Machine-learning estimates, not calculations

4H-SiC (P63mc), first-neighbour pair formed by Sc occupying one Si site and the Sn-on-C substitution by ML-predicted HSE06 → defect-pair binding energy for Sc_Si(-1) + Sn_C(0) → Sc_Si–Sn_C(-1) 0.02 eV
monoclinic HfO2, Be at an interstitial site as a nearest neighbour of F on the O sublattice by surrogate HSE06 → binding energy associated with F_O(+1) + Be_i(+2) → F_O–Be_i(+3) -0.45 eV